Estimated by a model fitted to DFT

ML-estimated r²SCAN+rVV10 predicts that TaSi2(0001) (P6_422) on Fe3Al(100) (Fm-3m) has an ideal work of separation of 4.56 J/m².